{"compound": "NaB4O6Cl", "space_group": "C2", "method": "ML-r²SCAN", "largest squared electromechanical coupling coefficient for thickness vibration [%]": 2.11}
{"compound": "BeMgSn2As4", "space_group": "I-42m", "method": "ML-r²SCAN+rVV10 and r²SCAN", "largest squared electromechanical coupling coefficient for thickness vibration [%]": 0.00}
{"compound": "AgZnGaSe3", "space_group": "Cm", "method": "ML-r²SCAN+rVV10 and r²SCAN", "largest squared electromechanical coupling coefficient for thickness vibration [%]": 0.34}
{"compound": "CaTe3", "space_group": "P-421m", "method": "ML-r²SCAN+rVV10 and r²SCAN", "largest squared electromechanical coupling coefficient for thickness vibration [%]": 0.33}